| crystal | space group | case | theory | result |
|---|---|---|---|---|
| EuHI2(0001) surface | P63/mmc, No. 194 | - | ML-r²SCAN+rVV10 | VBM depth below vacuum 5.71 eV |
| Y2Pt2Se7 | Pnma | - | ML-r2SCAN | κL (avg., isotopically pure, 300 K, r2SCAN-BTE) 3.3 W/(m·K) |
| ScPd2Zn | Fm-3m, No. 225 | interchange of one Sc atom and one Pd atom, charge: 0 | ML-r2SCAN | formation energy of a pair of neighbouring anti-site defects 1.79 eV |
| Ti2PtO6 | Cm, No. 8 | neutral O-site vacancy (V_{O}), O-rich growth conditions | ML-r2SCAN | formation enthalpy 2.26 eV |